As for ZrCu3.3Ag1.7, its ML-estimated Debye temperature is 270 K.
Typical value at room temperature, ML-estimated Debye characteristic temperature of AlGe₃: 449 kelvin
Working with Al₅Co₁.₈₅Rh₀.₁₅? Remember its ML-estimated Debye temperature Θ_D is 593 K.
At ambient conditions the ML-estimated θ_D of YbZr2Sb2 is 328 K.
VTa₆Sb₃O₂₅ displays an ML-estimated Debye θ of 490 K.
FeLaS₂O (ML-estimated Debye temperature: 220 kelvin)
OK so tetragonal Fe₂BaSi₂ (#139) has an ML-estimated characteristic Debye temperature of 349 K.
In Ni₀.₀₁₁₆Cu₀.₅₆₈₄In₀.₁₂Sn₀.₃, ML-estimated Debye characteristic temperature is 242 K.
The room-temperature ML-estimated Debye temperature Θ_D of PtGe₂P₃ is 390 K.
The ML-estimated Debye θ of Ti₂NiSb₂Ru is generally given as 336 K.